Learned estimates of DFT results:

CaP2 (space group P43212) / ML-DD-r2SCANH with spin-orbit coupling / predicted bandgap: 1.98 eV